Q: What does ML-r²SCAN+rVV10 with HSE06 band edges give for cubic ZrN(100)/tetragonal CdAs2(100), lattice match 2 (remark: this method failed a lab check)?
A: The Schottky barrier height for electrons is 0.2 eV.

Q: What does ML-r²SCAN+rVV10 with HSE06 band edges give for cubic TiW(110) [bcc (110)]/orthorhombic AgCuS(010) (remark: this method failed a lab check)?
A: The Schottky barrier height for electrons is 0.4 eV.

Task: estimate the ML-r²SCAN+rVV10 with HSE06 band edges result for hexagonal Zr2InN(0001)/monoclinic LaNbO4(110), lattice match 3 (remark: this method failed a lab check).
Answer: Schottky barrier height for electrons 0.9 eV

Task: estimate the ML-r²SCAN+rVV10 with HSE06 band edges result for monoclinic MoTe2(001)/orthorhombic GeS(100) (remark: this method failed a lab check).
Answer: Schottky barrier height for electrons 1.3 eV

Q: What does ML-r²SCAN+rVV10 with HSE06 band edges give for Pm-3m NiAl(110) on P212121 BeO2H2(011) (remark: this method failed a lab check)?
A: The Schottky barrier height for electrons is 2.6 eV.

Task: estimate the ML-r²SCAN+rVV10 with HSE06 band edges result for P63/mmc Mg(10-11) on F-43m CuCl(110) (remark: this method failed a lab check).
Answer: Schottky barrier height for electrons 1.0 eV

Task: estimate the ML-r²SCAN+rVV10 with HSE06 band edges result for cubic Fe3Al(100)/MgS(100) (F-43m) (remark: this method failed a lab check).
Answer: Schottky barrier height for electrons 1.6 eV

Q: What does ML-r²SCAN+rVV10 with HSE06 band edges give for monoclinic TaAs2(20-1)/monoclinic Lu2Si2O7(110) (remark: this method failed a lab check)?
A: The Schottky barrier height for electrons is 2.9 eV.